Surrogate-model predictions for materials that may not exist:

LaScO<sub>3</sub>/Ba<sub>0.5</sub>Sr<sub>0.5</sub>Hf<sub>0.25</sub>Sn<sub>0.75</sub>O<sub>3</sub> heterojunction, strained to SrTiO<sub>3</sub> (001); an ML model of a dielectric-dependent hybrid+SOC (remark: this method failed a lab check); barrier height for electrons going from the first layer to the second layer: -1.6 eV